Values estimated by a neural network for real and hypothetical materials (not calculations)

At the ML-r²SCAN level, a neutral missing Ba atom (VBa) in tetragonal BaMgSi (P4/nmm) (Ba-rich) shows a defect formation energy of 2.40 eV.
At the ML-r²SCAN level, a neutral missing Sr atom (VSr) in orthorhombic SrNiGe (Pnma) (Sr-rich) shows a defect formation energy of 2.58 eV.
According to ML-r²SCAN, a neutral B vacancy in V3B2 (P4/mbm) (B-rich) has a defect formation energy of 3.67 eV.
At the ML-r²SCAN level, a neutral missing Mn atom (VMn) in tetragonal Yb$_{2}$CoMn$_{3}$N$_{4}$ (P$\bar{4}$m2) (Mn-rich) shows a defect formation energy of 1.62 eV.
At the ML-r2SCAN+rVV10 level, a neutral Se vacancy in BaCdGeSe4 (Ama2) (Se-rich) shows a defect formation energy of 1.81 eV.
At the ML-r²SCAN level, a neutral missing Ca atom (VCa) in tetragonal ordered CaGe$_{0.5}$Si$_{0.5}$P$_{2}$ (I$\bar{4}$) (Ca-rich) shows a defect formation energy of 4.20 eV.
At the ML-r²SCAN level, a neutral Y vacancy in Y6Ag2C (P21/c) (Y-rich) shows a defect formation energy of 2.32 eV.
According to ML-r²SCAN, a neutral Pt vacancy in Sr2PtGe (Amm2) (Pt-rich) has a defect formation energy of 1.93 eV.